Estimates, from a fitted model

# ML-estimated bulk modulus K [gigapascals]; ML-estimated θ_D [K]
Ba1 H4 O6 S1 is 34, 292
In1 Mo2 is 180, 366
Co5 Mn2 Y1 is 130, 368
Co1 Fe1 Zn1 is 140, 384
Fe1.46Mg0.54SiO4 is 140, 575
O3 Pr1 Zr1 is 160, 439
Nb0.38Ni0.62 is 200, 392
B13 O2 is 230, 1386
Al4 Ir3 Zn1 Zr4 is 160, 335
Nd2MnO4 (I4cm) is 140, 398
Fe5Si0.08Ge2.92 is 150, 375
Li1 O2 P1 is 36, 422
indium thioiodide (InSI) is 19, 149
Ir1 Nd1 is 110, 183
K2 Ni1 O6 Si2 is 67, 455
Cu6 Mn1 O26 Sn8 Sr2 is 200, 531
Gd1 K1 O2 is 80, 375
Br1 Ga1 Te1 is 20, 161
Eu3 Te4 is 42, 169
Ga6 La1 Pt1 (P4/mmm) is 90, 259
Cs3 N1 is 10, 86.5
iron sesquisulfide (Fe2S3) is 62, 376
gadolinium diboride (GdB2) (P6/mmm) is 150, 561
GdZn0.02Co0.98O2.968 is 180, 456